Properties predicted by machine learning for materials that may not exist:

Calculations on the In0.8125Ga0.1875As0.6875P0.3125/GaPSb (75% Sb) heterojunction (substrate: In0.375Al0.625As(001)) with ML-HSE06 + SOC (remark: this method failed a lab check) yield a valence band step from GaP0.25Sb0.75 to In0.8125Ga0.1875As0.6875P0.3125 of -0.6 eV.

With ML-HSE06 + SOC, we obtain for GaAs0.125P0.875/AlAs on GaP(001) (remark: this method failed a lab check) a valence band step from AlAs to GaAs0.125P0.875 of 0.0 eV.

With ML-HSE06 + SOC, we obtain for the silicon/SiGe (21.875% Ge) heterojunction (substrate: Si0.25Ge0.75(001)) (remark: this method failed a lab check) a valence band step from Si0.78125Ge0.21875 to Si of -0.1 eV.

Calculations on In0.625Ga0.375As/InP on InAs(001) with ML-HSE06 + SOC (remark: this method failed a lab check) yield a valence band step from InP to In0.625Ga0.375As of 0.4 eV.

Calculations on the ZnSeTe (25% Te)/SiGe (40.625% Ge) heterojunction (substrate: InAs(001)) with ML-HSE06 + SOC (remark: this method failed a lab check) yield a valence band step from Si0.59375Ge0.40625 to ZnSe0.75Te0.25 of -0.8 eV.

With ML-HSE06 + SOC, we obtain for the InGaP (31.25% In)/In0.0625Al0.9375As0.3125P0.6875 heterojunction (substrate: GaP0.5Sb0.5(001)) (remark: this method failed a lab check) a valence band step from In0.0625Al0.9375As0.3125P0.6875 to In0.3125Ga0.6875P of 0.3 eV.

Calculations on the aluminum arsenide/HgZnSe (50% Hg) heterojunction (substrate: Al0.125Ga0.875Sb(001)) with ML-HSE06 + SOC (remark: this method failed a lab check) yield a valence band step from Hg0.5Zn0.5Se to AlAs of 0.2 eV.

With ML-HSE06 + SOC, we obtain for the SiGe (59.375% Ge)/SiGe (12.5% Ge) heterojunction (substrate: Ge(110)) (remark: this method failed a lab check) a valence band step from Si0.875Ge0.125 to Si0.40625Ge0.59375 of 0.2 eV.

Calculations on the SiGe (31.25% Ge)/SiGe (50% Ge) heterojunction (substrate: Si0.25Ge0.75(001)) with ML-HSE06 + SOC (remark: this method failed a lab check) yield a valence band step from Si0.5Ge0.5 to Si0.6875Ge0.3125 of -0.1 eV.

With ML-HSE06 + SOC, we obtain for AlN/In0.125Al0.75Ga0.125N on GaN(10−10) (remark: this method failed a lab check) a valence band step from In0.125Al0.75Ga0.125N to AlN of -0.3 eV.

With ML-HSE06 + SOC, we obtain for the zinc selenide/InGaP (62.5% In) heterojunction (substrate: GaAs(001)) (remark: this method failed a lab check) a valence band step from In0.625Ga0.375P to ZnSe of -0.4 eV.

Calculations on AlAs0.3125P0.5625Sb0.125/GaAs on GaAs(110) with ML-HSE06 + SOC (remark: this method failed a lab check) yield a valence band step from GaAs to AlAs0.3125P0.5625Sb0.125 of -0.5 eV.

Calculations on the indium phosphide/SiGe (96.875% Ge) heterojunction (substrate: GaAs(001)) with ML-HSE06 + SOC (remark: this method failed a lab check) yield a valence band step from Si0.03125Ge0.96875 to InP of -0.8 eV.

Calculations on Zn0.4375Cd0.5625Se/In0.875Ga0.125As0.1875P0.8125 on GaAs(001) with ML-HSE06 + SOC (remark: this method failed a lab check) yield a valence band step from In0.875Ga0.125As0.1875P0.8125 to Zn0.4375Cd0.5625Se of -0.5 eV.

With ML-HSE06 + SOC, we obtain for In0.125Al0.875As0.25Sb0.75/Al0.5Ga0.5Sb on InAs(001) (remark: this method failed a lab check) a valence band step from Al0.5Ga0.5Sb to In0.125Al0.875As0.25Sb0.75 of -0.3 eV.

Calculations on the In0.3125Al0.6875As0.625P0.375/AlAsP (93.75% P) heterojunction (substrate: Ge(110)) with ML-HSE06 + SOC (remark: this method failed a lab check) yield a valence band step from AlAs0.0625P0.9375 to In0.3125Al0.6875As0.625P0.375 of 0.5 eV.

Calculations on the aluminum arsenide/ZnCdS (68.75% Zn) heterojunction (substrate: InP(110)) with ML-HSE06 + SOC (remark: this method failed a lab check) yield a valence band step from Zn0.6875Cd0.3125S to AlAs of 0.9 eV.

Calculations on the InAlSb (37.5% In)/AlAsSb (93.75% Sb) heterojunction (substrate: InP(001)) with ML-HSE06 + SOC (remark: this method failed a lab check) yield a valence band step from AlAs0.0625Sb0.9375 to In0.375Al0.625Sb of 0.4 eV.

Calculations on the indium arsenide/In0.625Ga0.375As0.8125Sb0.1875 heterojunction (substrate: InAs(001)) with ML-HSE06 + SOC (remark: this method failed a lab check) yield a valence band step from In0.625Ga0.375As0.8125Sb0.1875 to InAs of -0.2 eV.

With ML-HSE06 + SOC, we obtain for Al0.25Ga0.75Sb/GaAs0.5Sb0.5 on InAs(001) (remark: this method failed a lab check) a valence band step from GaAs0.5Sb0.5 to Al0.25Ga0.75Sb of 0.0 eV.

With ML-HSE06 + SOC, we obtain for the AlGaSb (93.75% Al)/InGaAs (93.75% In) heterojunction (substrate: InAs0.9375Sb0.0625(110)) (remark: this method failed a lab check) a valence band step from In0.9375Ga0.0625As to Al0.9375Ga0.0625Sb of 0.2 eV.

With ML-HSE06 + SOC, we obtain for the GeSn (6.25% Sn)/AlGaAs (37.5% Al) heterojunction (substrate: GaP(001)) (remark: this method failed a lab check) a valence band step from Al0.375Ga0.625As to Ge0.9375Sn0.0625 of 1.0 eV.

Calculations on the Al0.5Ga0.5As0.125Sb0.875/Al0.9375Ga0.0625As0.3125Sb0.6875 heterojunction (substrate: InP(001)) with ML-HSE06 + SOC (remark: this method failed a lab check) yield a valence band step from Al0.9375Ga0.0625As0.3125Sb0.6875 to Al0.5Ga0.5As0.125Sb0.875 of 0.4 eV.

Calculations on AlSb/In0.125Ga0.875Sb on In0.375Al0.625Sb(110) with ML-HSE06 + SOC (remark: this method failed a lab check) yield a valence band step from In0.125Ga0.875Sb to AlSb of -0.5 eV.